Formula	Space group	Case	Functional	Remark	Result
NaSb$_{0.5}$Ta$_{0.5}$O$_3$/NaSbO$_3$ heterojunction, coherently strained to (001)-oriented LaAl$_{0.75}$Sc$_{0.25}$O$_3$	-	-	an ML model of a dielectric-dependent hybrid+SOC	this method failed a lab check	VBO (NaTa$_{0.5}$Sb$_{0.5}$O$_3$ − NaSbO$_3$) 0.14 eV
Sr(111) on Al2O3(11−20) (corundum structure)	-	-	ML-r2SCAN+rVV10	this method failed a lab check	work of separation 1.27 J m-2
U2Al3Si	R-3m	(21-31) surface	ML-r²SCAN	-	surface energy per unit area 1.45 J m-2
a-Fe$_{47}$Zr$_8$N$_{17}$H$_{28}$ (at.%, ρ = 2.368 g/cm³)	-	-	ML-r2SCAN+rVV10	a learned potential made the glass	Young modulus 180 GPa
orthorhombic SrIn$_2$SnBi$_2$	No. 26	-	ML-r2SCAN+rVV10	-	plasma frequency 2.82 eV
PbSnO$_3$/Sr$_{0.5}$Pb$_{0.5}$Hf$_{0.5}$Ti$_{0.5}$O$_3$ heterojunction, coherently strained to (001)-oriented BaTiO$_3$	-	-	an ML model of a dielectric-dependent hybrid+SOC	this method failed a lab check	CBO (Sr$_{0.5}$Pb$_{0.5}$Hf$_{0.5}$Ti$_{0.5}$O$_3$ − PbSnO$_3$) 0.67 eV
monoclinic La$_8$Bi$_3$SbTe$_2$S$_2$	No. 6	-	ML-r2SCAN+rVV10	without LO-TO splitting	ω$_{max}$(Γ) 213 cm^-1
a-Pb$_{34}$Si$_7$Te$_{59}$ (at.%)	-	-	ML-r2SCAN+D3	a learned potential made the glass	formation energy per atom -0.24 eV per atom
orthorhombic NdTe$_8$Pd$_3$	No. 65	-	ML-r2SCAN+rVV10	-	heat of formation -0.53 eV per atom
orthorhombic Si$_{13}$H$_{44}$C$_{13}$O$_8$	No. 59	-	ML-r²SCAN	-	electron effective mass 1.59 m0
MoO2(HAsO4)·H2O	P21/m	-	ML-HSE	-	estimated E$_g$ 4.62 eV
orthorhombic Y$_3$Zn$_{16}$Ga$_5$W$_3$	No. 71	-	ML-r²SCAN	-	plasma frequency 2.98 eV
Cu(001) on an Y$_2$Si$_2$O$_7$(111) substrate	-	-	ML-r2SCAN+rVV10 with HSE06 band edges	-	n-SBH 2.36 eV
tetragonal Ga$_2$AlN$_3$	No. 119	(110) surface plane	ML-r²SCAN	-	surface energy per unit area 2.19 J m-2
rhombohedral HfO(NO$_3$)$_2$	No. 148	-	ML-r2SCAN+rVV10	-	estimated E$_g$ 3.73 eV
a-Si$_{0.81}$Y$_{0.19}$O$_{1.39}$N$_{0.35}$	-	-	ML-r²SCAN	a learned potential made the glass	formation energy per atom -2.64 eV per atom